Estimates for ideal, clean interfaces

| Crystal | Functional | Ideal work of separation (W_sep) [J m-2] |
|---|---|---|
| Im-3m Nb(110)/Pm-3n V3Si(110) junction | ML-r2SCAN+rVV10 | 4.77 |
| P63/mmc Tc(10-10) on P21212 Pd7Se4(010) | ML-r2SCAN+rVV10 | 3.46 |